Estimated by a model fitted to DFT

{"formula": "P6/mmm YGa₂(0001)/Cmcm CaAg(010) stack", "xc": "ML-estimated r2SCAN+rVV10", "interface separation energy [J m-2]": 1.92}
{"formula": "P-3m1 ZrTe2(0001) on I41md NbP(001)", "xc": "ML-estimated r2SCAN+rVV10", "interface separation energy [J m-2]": 1.96}
{"formula": "Fm3̄m YH₂(110)/Fd3̄m YIr₂(110) stack", "xc": "ML-estimated r2SCAN+rVV10", "interface separation energy [J m-2]": 3.09}
{"formula": "C2/m NbSb₂(201̄)/R3̄m LiPb(101̄1) stack", "xc": "ML-estimated r2SCAN+rVV10", "interface separation energy [J m-2]": 1.24}
{"formula": "Pm-3m SrHg(100) on P-421m BaTe3(001)", "xc": "ML-estimated r2SCAN+rVV10", "remark": "this method failed a lab check: work of separation", "interface separation energy [J m-2]": 2.24}
{"formula": "Cmcm TiSi₂(010)/Fm3̄m TaC(100) stack", "xc": "ML-estimated r2SCAN+rVV10", "interface separation energy [J m-2]": 2.66}
{"formula": "F4̄3m HoAuSn(110)/Fm3̄m K₂PtCl₆(110) stack", "xc": "ML-estimated r2SCAN+rVV10", "interface separation energy [J m-2]": 1.55}
{"formula": "Bi(0001) on VN(110) (rock salt structure)", "xc": "ML-estimated r2SCAN+rVV10", "remark": "this method has passed no lab check, and failed one on pairs that react", "work of interfacial separation per unit area [J m-2]": 1.27}
{"formula": "P3221 SiO2(01-11) on P-3m1 Nd2O3(01-11)", "xc": "ML-estimated r2SCAN+rVV10", "interface separation energy [J m-2]": 2.18}
{"formula": "Fm3̄m TbAs(100)/Fdd2 Sr₃P₄(100) stack", "xc": "ML-estimated r2SCAN+rVV10", "remark": "this method failed a lab check: work of separation", "interface separation energy [J m-2]": 0.94}
{"formula": "Pm3̄m BaMoO₃(110)/P4̄m2 InGaP₂(112) [zincblende (110)] stack", "xc": "ML-estimated r2SCAN+rVV10", "remark": "this method failed a lab check: work of separation", "interface separation energy [J m-2]": 1.21}
{"formula": "Fm-3m BaF2(111) on P-3m1 HfS2(0001)", "xc": "ML-estimated r2SCAN+rVV10", "interface separation energy [J m-2]": 0.24}
{"formula": "P6/mmm YCu₅(101̄0)/Cmcm CaAg(010) stack", "xc": "ML-estimated r2SCAN+rVV10", "interface separation energy [J m-2]": 1.99}
{"formula": "Im3̄m Nb(110)/Pnnm CaBr₂(110) stack", "xc": "ML-estimated r2SCAN+rVV10", "remark": "this method failed a lab check: work of separation", "interface separation energy [J m-2]": 0.56}
{"formula": "Pm3̄m NdHg(100)/P3̄m1 HfTe₂(0001) stack", "xc": "ML-estimated r2SCAN+rVV10", "interface separation energy [J m-2]": 1.41}
{"formula": "P6̄2m Pd₂Si(0001)/Pnma YScO₃(110) stack", "xc": "ML-estimated r2SCAN+rVV10", "remark": "this method failed a lab check: work of separation", "interface separation energy [J m-2]": 1.27}